Surrogate-model predictions

## film of monoclinic Ta6S(10-1) on cubic LiCl(100)
ML-predicted r2SCAN+rVV10 results
remark: this method failed a lab check: work of separation
work of separation per unit area: 0.66 J/m2

## Pm-3m TbZn(100) on Fd-3m YPt2(111)
ML-predicted r2SCAN+rVV10 results
work of separation per unit area: 3.63 J/m2

## film of hexagonal TaB2(0001) on cubic CdS(111)A
ML-predicted r2SCAN+rVV10 results
remark: this method failed a lab check: work of separation
work of separation per unit area: 2.44 J/m2

## Ru(0001) on LiCl(001) (rock salt structure)
ML-predicted r2SCAN+rVV10 results
remark: this method failed a lab check: a work of adhesion's change between two substrates
interface separation energy: 0.53 J/m2

## film of cubic Co(100) on tetragonal TiGa3(101)
ML-predicted r2SCAN+rVV10 results
work of separation per unit area: 3.78 J/m2

## film of cubic NaBr(110) on orthorhombic Sb2Se3(100)
ML-predicted r2SCAN+rVV10 results
work of separation per unit area: 0.24 J/m2

## Pm-3m YPt3(100) on Cmcm CaAg(010)
ML-predicted r2SCAN+rVV10 results
work of separation per unit area: 2.95 J/m2

## film of cubic YbHg(100) on tetragonal InGaAs2(001) [zincblende (100)]
ML-predicted r2SCAN+rVV10 results
remark: this method failed a lab check: work of separation
work of separation per unit area: 2.07 J/m2

## film of orthorhombic HfSi(001) on cubic BaF2(111)
ML-predicted r2SCAN+rVV10 results
remark: this method failed a lab check: work of separation
work of separation per unit area: 1.06 J/m2

## F-43m GaAs(111)B on Cmc21 Cs2Se3(110)
ML-predicted r2SCAN+rVV10 results
work of separation per unit area: 0.72 J/m2

## film of orthorhombic Cu3Sn(100) on cubic MgAl2O4(111)
ML-predicted r2SCAN+rVV10 results
remark: this method failed a lab check: work of separation
work of separation per unit area: 1.87 J/m2

## I4/mmm Pt2Si(101) on I4/mmm Bi2O2Se(101)
ML-predicted r2SCAN+rVV10 results
remark: this method failed a lab check: work of separation
work of separation per unit area: 0.92 J/m2

## film of rhombohedral Ca2PI(10-14) on cubic LuNiSb(100)
ML-predicted r2SCAN+rVV10 results
work of separation per unit area: 1.68 J/m2

## film of tetragonal Sr2TiO4(001) on cubic GaP(100)
ML-predicted r2SCAN+rVV10 results
work of separation per unit area: 1.25 J/m2

## film of W(110) [Im-3m] on tetragonal InGaP2(112) [zincblende (110)]
ML-predicted r2SCAN+rVV10 results
remark: this method failed a lab check: work of separation
work of separation per unit area: 3.06 J/m2

## film of tetragonal ZrAl3(101) on rhombohedral LiPb(11-20)
ML-predicted r2SCAN+rVV10 results
work of separation per unit area: 1.49 J/m2